Machine-learning estimates, not calculations

HfZrO4 (Pc), single K atom replacing Zr and Li at an interstitial site side by side, an ordered alloy; surrogate HSE06 (remark: shallow levels aren't counted); distance of the 0/-2 level below the conduction band 3.96 eV
4H-SiC (P63mc), Pt atom occupying a C site beside a P atom occupying a C site; ML-estimated HSE06 (remark: shallow levels aren't counted); +1/0 level below the conduction band minimum 1.2 eV
α-quartz SiO2 (P3221), complex of the Y_Si substitutional defect and substitutional Ga on the O site at nearest-neighbour separation; surrogate HSE06 (remark: shallow levels aren't counted); 0/-1 level below the conduction band minimum 2.57 eV
β-Si3N4, first-neighbour pair formed by the C interstitial and a single C atom replacing N; ML-estimated HSE06 (remark: shallow levels aren't counted); -1/-3 thermodynamic level below the CBM 0.98 eV